Output of a DFT surrogate for materials that may not exist (not first-principles results)

ML-r2SCAN+rVV10 shifted to the HSE06 gap run on CaMgGeSe4 (P21/m, #11) finished: n∞ = 2.48